Learned estimates of DFT results for materials that may not exist (not first-principles results).

We ran ML-r2SCAN on a learned potential's paths on Al diffusing interstitially in Al4InCu3 (Cm) (path: the easiest) and found that its migration barrier is 0.40 eV.

We ran ML-HSE06 on a learned potential's paths on C migration by the interstitial mechanism in AcRhC2 (P41) (path: the easiest) and found that its migration barrier is 0.95 eV.

When O vacancy (v(O)) diffusion in YB3O6 (Ia-3) (ion charge: -2, path: the easiest) is calculated with ML-r2SCAN on a learned potential's paths, the migration barrier is 0.67 eV.

We ran ML-HSE06 on a learned potential's paths on S diffusing interstitially in ordered Cd0.75Hg0.25S (I-42m) (path: the easiest) and found that its migration barrier is 0.52 eV.

We ran ML-r2SCAN+rVV10 on a learned potential's paths on F vacancy (v(F)) diffusion in MgAs2F12 (P-1) (ion charge: -1, path: the easiest) and found that its migration barrier is 0.52 eV.

When O migration by the vacancy mechanism in Sr2Mg3O5 (Cmmm) (charge: -2, path: the easiest) is calculated with ML-r2SCAN on a learned potential's paths, the migration barrier is 0.99 eV.

We ran ML-r2SCAN on a learned potential's paths on Ba vacancy (v(Ba)) diffusion in BaZr2O5 (C2/m) (ion charge: 2, path: the easiest) and found that its migration barrier is 2.22 eV.

When C vacancy (v(C)) diffusion in Sm8Eu2Co3Ni3C2 (Cmmm) (path: the easiest) is calculated with ML-r2SCAN on a learned potential's paths, the migration barrier is 2.27 eV.

We ran ML-r2SCAN on a learned potential's paths on O vacancy (Va(O)) diffusion in Cs3AcV2O8 (P-3m1) (ion charge: -2, path: the easiest) and found that its migration barrier is 0.47 eV.

We ran ML-HSE06 on a learned potential's paths on Te vacancy (v(Te)) diffusion in BiGa15Te8Se32 (I-4) (ion charge: 1, path: the easiest) and found that its migration barrier is 1.48 eV.

We ran ML-HSE06 on a learned potential's paths on Fe diffusing interstitially in Ca2FeTaO6 (P2_1/m) (ion charge: 2, path: the easiest) and found that its migration barrier is 1.30 eV.

When Sr vacancy (v(Sr)) diffusion in Sr5Sn2As6 (Pbam) (ion charge: 2, path: the easiest) is calculated with ML-HSE06 on a learned potential's paths, the migration barrier is 0.64 eV.

We ran ML-r2SCAN on a learned potential's paths on Al vacancy (v(Al)) diffusion in ordered Al0.5Ga0.5P (P-4m2) (ion charge: 3, path: the easiest) and found that its migration barrier is 1.87 eV.

We ran ML-HSE06 on a learned potential's paths on Ga migration by the vacancy mechanism in Zn2Ga2S5 (C2) (charge: 1, path: the easiest) and found that its migration barrier is 1.40 eV.

We ran ML-HSE06 on a learned potential's paths on S diffusing interstitially in CaS (Fm-3m) (path: the easiest) and found that its migration barrier is 0.34 eV.

When Zn vacancy (v(Zn)) diffusion in Zn5In2Te8 (P2) (ion charge: 3, path: the easiest) is calculated with ML-r2SCAN on a learned potential's paths, the migration barrier is 1.22 eV.